Zn₃K₂SiAs₄ in C222, interchange of one Si atom and one Zn atom, charge: 0; ML-r²SCAN; energy to exchange two nearby atoms 0.7 eV
Al₄Zn₃ in Ia-3d, interchange of one Al atom and one Zn atom, charge: 0; ML-r²SCAN; energy to exchange two nearby atoms 0.1 eV
InKSiTe₄ in I222, interchange of one K atom and one Si atom, charge: 0; ML-r²SCAN; energy to exchange two nearby atoms 3.3 eV
Ni3P in Pm-3n, P and Ni on each other's sites, charge: 0; ML-r²SCAN; energy to exchange two nearby atoms 2.6 eV
Al₇LaO₁₂ in C2/c, interchange of one La atom and one Al atom, charge: 0; ML-r²SCAN; energy to exchange two nearby atoms 4.7 eV
La₂BiCu in P2₁/m, interchange of one Cu atom and one Bi atom, charge: 0; ML-r²SCAN; energy to exchange two nearby atoms 1.2 eV
Al₅Cu₆Fe in Cmmm, interchange of one Al atom and one Fe atom, charge: 0; ML-r²SCAN; energy to exchange two nearby atoms 0.1 eV
V₂SbTe₈ in Immm, interchange of one V atom and one Te atom, charge: 0; ML-r²SCAN; energy to exchange two nearby atoms 2.5 eV